Compound  Method  Remark  Density [g/cm³]
a-Si-Al-Zn-O (cation ratio Si:Al:Zn = 88:10:2)  ML-r²SCAN+rVV10  a learned potential made the glass  2.28
a-Al₂₁.₅Zr₁₁.₇Si₅.₉O₄₇.₅N₁₃.₄  ML-r²SCAN+rVV10  a learned potential made the glass  3.90
amorphous tin magnesium oxide (Sn₀.₇₄Mg₀.₂₆O₁.₇₄)  ML-r²SCAN+rVV10  a learned potential made the glass  5.95
amorphous indium germanium oxide (In₀.₇₅Ge₀.₂₅O₁.₆₂₅)  ML-r²SCAN+rVV10  a learned potential made the glass  6.31
a-Al-Mg-La-O (cation ratio Al:Mg:La = 76:14:10)  ML-r²SCAN+rVV10  a learned potential made the glass  3.55
a-Si₃₅.₃Al₁.₅O₄₄.₃N₁₉  ML-r²SCAN+rVV10  a learned potential made the glass  2.54
amorphous zirconium hafnium tantalum oxide (Zr₀.₇Hf₀.₁₉Ta₀.₁₁O₂.₀₅₅)  ML-r²SCAN+rVV10  a learned potential made the glass  6.62
amorphous Si36Co32Hf25P7 oxide  ML-r²SCAN+rVV10  a learned potential made the glass  4.88
amorphous Ge53Hf25Si13Pb9 oxide  ML-r²SCAN+rVV10  a learned potential made the glass  5.37
amorphous gallium tin lanthanum oxide (Ga₀.₄₄Sn₀.₃₁La₀.₂₅O₁.₆₅₅)  ML-r²SCAN+rVV10  a learned potential made the glass  5.98
amorphous silicon lanthanum hafnium oxide (Si₀.₆La₀.₂₈Hf₀.₁₂O₁.₈₆)  ML-r²SCAN+rVV10  a learned potential made the glass  4.39
a-W-Te-Sb (36 at.% Te and 16 at.% Sb, balance W)  ML-r²SCAN+rVV10  a learned potential made the glass  10.16